ML estimates for known or invented materials.

According to an ML model of the study of a defect (r2SCAN, against HSE06's band edges, with one trapped carrier's self-interaction removed), carbon at an interstitial site in Bi₂MoO₆ (No. 40) (remark: further charges may be stable) has a defect formation energy at mid-gap under the most favorable growth conditions of -0.18 eV. At the ML model of the study of a defect (r2SCAN, against HSE06's band edges) level, a magnesium substitutional on aluminum in ordered Ga₀.₇₅Al₀.₂₅N (No. 6) (remark: further charges may be stable) shows a defect formation energy at mid-gap under the most favorable growth conditions of 0.71 eV. According to an ML model of the study of a defect (r2SCAN, against HSE06's band edges), interstitial Ru in LiAc2InS5 (Cm) (remark: further charges may be stable) has a defect formation energy at mid-gap under the most favorable growth conditions of 2.03 eV. According to ML-r2SCAN+rVV10 with HSE06 band edges, a sulfur substitutional on tellurium in Se₂Te (No. 166) (at the chemical potential limit most favorable to the defect) (remark: further charges may be stable) has a defect formation energy at mid-gap of 0.45 eV. At the ML-r2SCAN with HSE06 band edges level, a tin substitutional on antimony in half-Heusler DyPtSb (at the chemical potential limit most favorable to the defect) (remark: further charges may be stable) shows a defect formation energy at mid-gap of -0.46 eV. At the ML-r2SCAN with HSE06 band edges level, the iridium vacancy in Ir₂Se₃ (No. 5) (at the chemical potential limit most favorable to the defect) (remark: further charges may be stable) shows a defect formation energy at mid-gap of 0.70 eV. At the ML model of the study of a defect (r2SCAN, against HSE06's band edges) level, P on Te's site in Ag2CdSiTeS3 (Cm) (remark: further charges may be stable) shows a defect formation energy at mid-gap under the most favorable growth conditions of 0.69 eV. According to ML-r2SCAN+rVV10 with HSE06 band edges, a fluorine substitutional on selenium in In₂S₂Se₂Zn (No. 1) (at the chemical potential limit most favorable to the defect) (remark: further charges may be stable) has a defect formation energy at mid-gap of 1.00 eV. At the ML-r2SCAN with HSE06 band edges level, a gold substitutional on antimony in GaIr₂Nb₂Sb (No. 122) (at the chemical potential limit most favorable to the defect) (remark: further charges may be stable) shows a defect formation energy at mid-gap of 2.36 eV. According to ML-r2SCAN with HSE06 band edges, Co on Sc's site in Sc2O3 (Ia-3) (in the growth that favours it most) (remark: further charges may be stable) has a defect formation energy at mid-gap of 0.75 eV. At the ML-r2SCAN with HSE06 band edges level, an arsenic substitutional on phosphorus in AgPSr (No. 194) (at the chemical potential limit most favorable to the defect) (remark: further charges may be stable) shows a defect formation energy at mid-gap of 0.01 eV. At the ML-r2SCAN+rVV10 with HSE06 band edges level, a carbon substitutional on arsenic in As₃Ge₂Si (No. 12) (at the chemical potential limit most favorable to the defect) (remark: further charges may be stable) shows a defect formation energy at mid-gap of 2.26 eV.